Surrogate-model predictions

Q: What does surrogate r²SCAN+rVV10 give for a film of Rh2P(110) (Fm-3m) on CaF2(110) (Fm-3m) (remark: this method failed a lab check: work of separation)?
A: The work of separation is 0.8 J/m².

Task: estimate the surrogate r²SCAN+rVV10 result for a film of CaCrO4(101) (I41/amd) on MgI2(0001) (P-3m1).
Answer: work of separation 0.3 J/m²

Q: What does surrogate r²SCAN+rVV10 give for a film of Ni3N(0001) (P6322) on Ta2C(0001) (P-3m1)?
A: The work of separation is 5.8 J/m².

Task: estimate the surrogate r²SCAN+rVV10 result for a film of NaBr(100) (Fm-3m) on Gd3BiO3(100) (C2/m).
Answer: work of separation 0.4 J/m²

Q: What does surrogate r²SCAN+rVV10 give for a film of Ir(100) (Fm-3m) on Pd(111) (Fm-3m)?
A: The work of separation is 4.7 J/m².

Q: What does surrogate r²SCAN+rVV10 give for a film of Pd2Si(0001) (P-62m) on K3P(0001) (P63/mmc) (remark: this method failed a lab check: work of separation)?
A: The work of separation is 0.8 J/m².

Q: What does surrogate r²SCAN+rVV10 give for a film of MnAl(201) (P4/mmm) on Ta2GaC(0001) (P63/mmc)?
A: The work of separation is 4.2 J/m².

Q: What does surrogate r²SCAN+rVV10 give for a film of CoPt(001) (P4/mmm) on Tc(0001) (P63/mmc)?
A: The work of separation is 4.9 J/m².